Estimates, from a fitted model

For each compound: ML-estimated lattice constant [Å]; ML-estimated rigidity [GPa]; ML-estimated compression modulus [GPa]
Cs3Sb2I5.28Br3.72 (P-3m1): 7.82, 6.9, 12.9
Sn4Al2Te2S5 (P4/mbm): 7.93, 17, 30.7
SnAu5Eu (I4/mmm): 6.218, 24, 94
CdHf2B (P63/mmc): 3.307, 64, 121
Co2Fe0.51Cr0.49Si (Fm-3m): 5.650, 100, 233
PtCu4 (P42/m): 5.517, 54, 171
CdK4I6 (P4/mnc): 11.62, 6.1, 12.0
GdSnMg2 (F-43m): 6.71, 35, 49.2
ZnGd4S6O (P63mc): 8.51, 38, 85
TlCd (Pm-3m): 3.521, 5.3, 37.1
LuO0.9Co0.1Sb (F-43m): 5.847, 36, 90
Ni0.3Au0.7 (Fm-3m): 3.759, 40, 175
Al3O12TbV4 (Im-3): 7.36, 100, 206
InAsH5NO5 (P43212): 7.66, 17, 36.3
SnLi2F6 (P321): 5.613, 29, 43.0
PbFBr0.7I0.3 (P4/nmm): 4.377, 14, 34.0
MnCo1.7Fe0.3Ge (Fm-3m): 6.011, 90, 185
InGa2Li (Fm-3m): 6.056, 18, 48.5
Li4Si5 (P-4c2): 8.43, 40, 54
AgMgP (F-43m): 6.56, 38, 75
Pd12Sn9K23 (I-42m): 9.33, 8, 19.1
Sm2FeGa4Ge2 (I4/mmm): 4.268, 45, 85
LaPCuO (R-3m): 3.950, 52, 108
NiVKO4 (Fd-3m): 6.89, 33, 67
Sr2Au5.2Al3.8 (R-3c): 6.46, 32, 85
Mg3Ru0.8Au1.2 (P4132): 8.99, 36, 89
Ba3TbCr4O12 (Im-3): 6.49, 80, 155
InLa3S (Pm-3m): 5.084, 29, 59
LaGa (Pm-3m): 4.443, 30, 54
Na3Ba3InP4 (P63mc): 9.37, 22, 37.0
ZnNiHo (F-43m): 7.04, 33, 86
ScCo5 (P6/mmm): 4.708, 67, 150